Surrogate-model predictions

crystal  space group  system  method  binding energy (positive if they attract) (C_Hf(0) + K_Zr(+1) → C_Hf–K_Zr(+1)) [eV]
monoclinic HfZrO4  Pc  complex formed by substitutional C on the Hf site and substitutional K on the Zr site, ordered alloy  ML-HSE06 hybrid DFT  2.41